Predictions of a model fitted to DFT for known or invented materials

ML-r2SCAN+rVV10 gives Ca4BiAsO (I4mm) (at 300 K) a median heat-carrier MFP of 43 nm.
ML-DFT-r2SCAN predicts that SrZn2As2 (strontium zinc arsenide) (#14) has a CB1–CB2 separation of 0.08 eV.
ML-DFT-r2SCAN predicts that the Ca-Pd-Zn compound Ca2PdZn16 (#160) has a minimum plasma energy ħω_p of 4.17 eV.
ML-r2SCAN with spin–orbit coupling predicts that Zn2Ta2O7 (zinc tantalum oxide) (#6) has a linear spin-splitting coefficient for holes of 0.1010 eV Å.